Be deposited on 6H-SiC(000-1) | ML-r2SCAN with HSE06 band edges (remark: this method failed a lab check) | Schottky barrier to the conduction band 1.78 eV
Nb3Ga2 deposited on 3C-SiC(100) | ML-r2SCAN with HSE06 band edges (remark: this method failed a lab check) | Schottky barrier to the conduction band 0.50 eV
Lu on H-terminated diamond(110) | ML-r2SCAN with HSE06 band edges (remark: this method failed a lab check) | Schottky barrier to the conduction band 4.43 eV
MoSi2 deposited on AlN(10-10) | ML-r2SCAN with HSE06 band edges (remark: this method failed a lab check) | Schottky barrier to the conduction band 2.31 eV
Cr3Ga deposited on GaN(000-1) | ML-r2SCAN with HSE06 band edges (remark: this method failed a lab check) | Schottky barrier to the conduction band 0.99 eV
NiSi2 on ZnO(000-1) | ML-r2SCAN with HSE06 band edges (remark: this method failed a lab check) | Schottky barrier to the conduction band -0.07 eV
Cr3Ge deposited on 6H-SiC(0001) | ML-r2SCAN with HSE06 band edges (remark: this method failed a lab check) | Schottky barrier to the conduction band 0.88 eV
WNi4 deposited on BAs(001) | ML-r2SCAN with HSE06 band edges (remark: this method failed a lab check) | Schottky barrier to the conduction band 1.41 eV
TaRh3 deposited on 3C-SiC(100) | ML-r2SCAN with HSE06 band edges (remark: this method failed a lab check) | Schottky barrier to the conduction band 0.74 eV
TiFe deposited on CdZnTe2(001) | ML-r2SCAN with HSE06 band edges (remark: this method failed a lab check) | Schottky barrier to the conduction band 0.71 eV
TiB deposited on H-terminated diamond(110) | ML-r2SCAN with HSE06 band edges (remark: this method failed a lab check) | Schottky barrier to the conduction band 4.91 eV
VP deposited on SiGe(100) | ML-r2SCAN with HSE06 band edges (remark: this method failed a lab check) | Schottky barrier to the conduction band 0.74 eV
TaCo2Ga deposited on GaN(0001) | ML-r2SCAN with HSE06 band edges (remark: this method failed a lab check) | Schottky barrier to the conduction band 0.70 eV
NbIr deposited on H-terminated diamond(110) | ML-r2SCAN with HSE06 band edges (remark: this method failed a lab check) | Schottky barrier to the conduction band 4.71 eV
NiSb deposited on SiGe(110) | ML-r2SCAN with HSE06 band edges (remark: this method failed a lab check) | Schottky barrier to the conduction band 0.73 eV
NbRh deposited on N-terminated diamond(100) | ML-r2SCAN with HSE06 band edges (remark: this method failed a lab check) | Schottky barrier to the conduction band 3.37 eV
La3Te4 deposited on AlGaN2(000-1) | ML-r2SCAN with HSE06 band edges (remark: this method failed a lab check) | Schottky barrier to the conduction band 2.14 eV
TaB on GaSb(110) | ML-r2SCAN with HSE06 band edges (remark: this method failed a lab check) | Schottky barrier to the conduction band 0.26 eV
Zr3Ir deposited on GaN(0001) | ML-r2SCAN with HSE06 band edges (remark: this method failed a lab check) | Schottky barrier to the conduction band 0.73 eV
WIr deposited on β-Ga2O3(100) | ML-r2SCAN with HSE06 band edges (remark: this method failed a lab check) | Schottky barrier to the conduction band 0.57 eV
Ta deposited on 6H-SiC(0001) | ML-r2SCAN with HSE06 band edges (remark: this method failed a lab check) | Schottky barrier to the conduction band 0.54 eV
Pd2Ge deposited on diamond(100) | ML-r2SCAN with HSE06 band edges (remark: this method failed a lab check) | Schottky barrier to the conduction band 4.47 eV
ZrRu2 deposited on AlP(001) | ML-r2SCAN with HSE06 band edges (remark: this method failed a lab check) | Schottky barrier to the conduction band 0.52 eV
CoIn2 deposited on GaN(0001) | ML-r2SCAN with HSE06 band edges (remark: this method failed a lab check) | Schottky barrier to the conduction band 0.61 eV
HfRh3 on AlGaN2(10-10) | ML-r2SCAN with HSE06 band edges (remark: this method failed a lab check) | Schottky barrier to the conduction band 2.04 eV
ScB12 deposited on In2AsP(001) | ML-r2SCAN with HSE06 band edges (remark: this method failed a lab check) | Schottky barrier to the conduction band -0.20 eV
CoGa3 deposited on AlGaN2(10-10) | ML-r2SCAN with HSE06 band edges (remark: this method failed a lab check) | Schottky barrier to the conduction band 1.85 eV
LaNi3 deposited on SiGe(100) | ML-r2SCAN with HSE06 band edges (remark: this method failed a lab check) | Schottky barrier to the conduction band 0.45 eV
IrSn2 deposited on H-terminated diamond(111) | ML-r2SCAN with HSE06 band edges (remark: this method failed a lab check) | Schottky barrier to the conduction band 4.82 eV
Ta3Sn deposited on AlGaN2(000-1) | ML-r2SCAN with HSE06 band edges (remark: this method failed a lab check) | Schottky barrier to the conduction band 1.79 eV
Y2Au deposited on Si(110) | ML-r2SCAN with HSE06 band edges (remark: this method failed a lab check) | Schottky barrier to the conduction band 0.36 eV
TiNi2Ga deposited on ZnO(000-1) | ML-r2SCAN with HSE06 band edges (remark: this method failed a lab check) | Schottky barrier to the conduction band 0.19 eV